# Output of a DFT surrogate for possibly hypothetical materials (not calculations)

Compound; Space group; System; Method; Remark; Result
1L GaTe/NbC(100) interface; -; -; ML-r²SCAN+rVV10; -; unrelaxed W_sep 0.52 J m-2
TiO2 (titanium(IV) oxide); Pbcn; (111) face; ML-r²SCAN+rVV10; -; VBM depth below vacuum 7.55 eV
Fm-3m CdO(100) on Fm-3m Au(110); -; -; ML-r²SCAN+rVV10; this method failed a lab check; interface separation energy 1.29 J m-2
amorphous In55H24N21 at 2.312 g/cm³; -; -; ML-DFT-r2SCAN; a learned potential made the glass; DC dielectric constant 19.7